Values estimated by a neural network for real and hypothetical materials.

1. Al7As5Pd6Se6S3 (space group Pmc21, #26): ML-r2SCAN meta-GGA electronic permittivity by r2SCAN 10.0
2. Cd2GaPN4 (space group Pmn21, #31): ML-HSE06 hybrid DFT electronic permittivity 5.27